Estimates, from a fitted model

For each compound: ML-estimated volume per atom V₀ [Å³ per atom]; ML-estimated Debye temperature Θ_D [K]; ML-estimated modulus of elasticity [gigapascals]
F4 N1 Na1 O3 Te1: 14.29, 223, 26
Cu7 F2 H12: 8.37, 359, 59
O1 Sn1 Yb1: 19.83, 237, 90
Cr2AgAlO8: 13.02, 379, 79
EuMnAsN: 17.64, 279, 110
Tb3TaAl7 intermetallic [Cmcm, orthorhombic]: 19.62, 381, 150
Sb2MoO7: 13.83, 342, 100
BaSIH2O3F: 17.01, 204, 28